Surrogate-model predictions

## hafnium(IV) oxide [Pca21], defect pair of interstitial F and O-site Br
surrogate HSE06 hybrid DFT results
remark: shallow levels aren't counted
transition level ε(0/2-) measured from the VBM: 5.32 eV

## beta-gallium sesquioxide [C2/m], defect pair of interstitial Li and Ga-site Ti
ML-estimated HSE06 hybrid DFT results
remark: shallow levels aren't counted
transition level ε(2+/1+) measured down from the CBM: 1.07 eV

## germanium(IV) oxide [P42/mnm], Br diffusing interstitially, rutile, -1 charge state
ML-predicted r2SCAN meta-GGA results
migration barrier: 0.44 eV

## bixbyite diindium trioxide [Ia-3], defect pair of In-site Re and In-site P
ML-predicted HSE06 hybrid DFT results
remark: shallow levels aren't counted
transition level ε(5+/4+) measured down from the CBM: 1.18 eV

## 2H-aluminium nitride, defect pair of the Al vacancy and Al-site Li
ML-predicted HSE06 hybrid DFT results
binding energy ((Li_{Al}–V_{Al})^{2-} formed from Li_{Al}^{2-} + V_{Al}^{0}, energy released on pairing): 0.23 eV

## c-elemental silicon, defect pair of interstitial Na and substitutional S
surrogate HSE06 hybrid DFT results
binding energy ((S_{Si}–Na_{i})^{0} formed from S_{Si}^{0} + Na_{i}^{1+} + e⁻, energy released on pairing): 0.78 eV

## monoclinic ZrO2 [P21/c], Hf on Zr's site next to W on Zr's site
ML-HSE06 hybrid DFT results
remark: shallow levels aren't counted
transition level ε(2+/1+) measured from the VBM: 2.94 eV

## h-boron nitride, defect pair of interstitial C and B-site W
ML-predicted HSE06 hybrid DFT results
binding energy (neutral defects, energy released on pairing): 3.86 eV

## 3C-carborundum, defect pair of C-site Cl and Si-site Be
estimated HSE06 hybrid DFT results
remark: shallow levels aren't counted
transition level ε(1+/1-) measured down from the CBM: 0.01 eV

## wurtzite zinc monoxide, defect pair of O-site S and O-site N
estimated HSE06 hybrid DFT results
binding energy (neutral defects, energy released on pairing): 0.19 eV

## alpha-quartz silicon(IV) oxide, defect pair of interstitial K and O-site Se
ML-estimated HSE06 hybrid DFT results
binding energy (neutral defects, energy released on pairing): 0.56 eV

## ordered Hf0.5Zr0.5O2 [Pc], defect pair of Hf-site Sc and Hf-site Ca, ordered arrangement of the alloy atoms
surrogate HSE06 hybrid DFT results
binding energy (Fermi level at the host's own trapped hole's level, energy released on pairing): 0.98 eV